Approximate values: calculated results with some random noise added.

The short answer is that the approximate DFT-r2SCAN E_seg per defect for a Σ = 11 (113) CSL boundary in copper with one O atom in each of voids 1 and 2 is -1.16 eV.
Entry for Cl_Te-V_Zn in zinc telluride: approximate DFT-HSE06 E_bind (isolated defects minus complex) for neutral pair from neutral constituents = 2.4 eV.
Density functional theory with approximate DFT-r2SCAN puts the solute energy within In0.25Ga0.75As referenced to that within GaAs for Sn substituting for Ga or In at the In0.25Ga0.75As/GaAs(001) interface (impurity sheet density 1.56×10¹⁴ cm⁻²) at about -0.1 eV.
With the approximate DFT-HSE06 functional, the E_bind (isolated defects minus complex) for neutral pair from neutral constituents for N_Te-N_Te in zinc telluride (remark: a lower state of N_Te–N_Te(-1) may be missing) works out to 0.08 eV.
The approximate DFT-r2SCAN data give the interface segregation energy E_seg with respect to bulk Ge for interstitial O at the Si0.5Ge0.5/Ge(001) interface (impurity sheet density 0.78×10¹⁴ cm⁻²) (remark: the alloy is an ordered stand-in) as -1.9 eV.
With the approximate DFT-r2SCAN functional, the lowest calculated energy vs. the NN pair (charge -1, separation 5.67 Å) for Ga_As-O_As in gallium(III) arsenide works out to 0.37 eV.
The predicted E_bind (isolated defects minus complex) for neutral pair from neutral constituents for As_Si-B_Ge in zinc blende SiGe (F-43m, #216, alloy in an ordered configuration), using approximate DFT-HSE06, is about 1.6 eV.
Evaluating the solute energy within In0.25Ga0.75N referenced to that within GaN for S replacing N at the interface between In0.25Ga0.75N and the GaN(0001) substrate (impurity sheet density 2.85×10¹⁴ cm⁻²) with approximate DFT-HSE06 gives -0.50 eV.
Estimated 2D migration barrier in the (1 0 0) plane for gold diffusing interstitially in monoclinic zirconium dioxide (3+ charge state) (approximate DFT-HSE06): 3.1 eV.
